Surrogate-model predictions

monoclinic HfO2, F_i interstitial beside P on the O site by ML-estimated HSE06 (remark: shallow levels aren't counted) → 0/-2 ionization level above the VBM 3.22 eV
α-Al2O3, Mn at an interstitial site and the Cu_i defect on neighbouring sites by estimated HSE06 (remark: shallow levels aren't counted) → energy of the +5/+4 transition below the conduction band bottom 7.04 eV
4H-SiC, complex of substitutional Sc on the C sublattice and a Mn atom at an interstitial site by ML-predicted HSE06 (remark: shallow levels aren't counted) → transition level above valence band (+3/+2) 0.26 eV
monoclinic ZrO2, complex of substitutional Ca on the Zr sublattice and a Cu atom at an interstitial site by estimated HSE06 → binding energy (positive if they attract) (between neutral defects) 5.79 eV
wurtzite AlN, Be at a site normally held by Al in the first coordination shell of a single Si atom replacing N by surrogate HSE06 → complex binding energy for total charge -1 0.81 eV
wurtzite GaN, Hf_Ga-P_N complex by estimated HSE06 → pair binding energy for a Fermi level at the conduction band's bottom -0.22 eV
HfZrO4 (Pc), P substituting for Hf as a nearest neighbour of substitutional Ga on the Zr site, an ordered alloy by surrogate HSE06 → energy lowering upon pairing, Ga_Zr(-1) + P_Hf(+1) → Ga_Zr–P_Hf(0) 0.6 eV